Surrogate-model predictions (not first-principles results)

According to ML-r2SCAN, the (100) surface of Cu3Ru2 (P4/m) has a work function Φ of 4.5 eV.
According to ML-r2SCAN+rVV10, the (001) surface of Br2Mo3Si4 (P21/c) has a work function Φ of 4.7 eV.
At the ML-r2SCAN+rVV10 level, a Cd3Te4(20-1) slab (No. 12) shows a work function Φ of 5.2 eV.
At the ML-r2SCAN level, an AuInTe2(01-2) slab (No. 2) shows a work function Φ of 4.9 eV.
At the ML-PBEsol level, a Sc4SiPS2(100) slab (No. 139) shows a work function Φ of 3.7 eV.
According to ML-r2SCAN, a Eu2RhP3(111) slab (No. 69) has a work function Φ of 3.6 eV.
At the ML-r2SCAN level, a La7Zr(311) slab (No. 225) shows a work function Φ of 2.9 eV.
According to ML-r2SCAN+rVV10, a NiPd6Au2(010) slab (No. 12) has a work function Φ of 5.1 eV.
According to ML-r2SCAN, an Y4Mg2Ir4Rh7(21-31) slab (No. 166) has a work function Φ of 3.7 eV.
At the ML-r2SCAN level, a Nb3Al2(100) slab (No. 127) shows a work function Φ of 4.0 eV.
At the ML-r2SCAN level, a ZrMnGeAs2(02-21) slab (No. 160) shows a work function Φ of 4.5 eV.
At the ML-r2SCAN level, a Ca6Au5Sb(001) slab (No. 71) shows a work function Φ of 2.9 eV.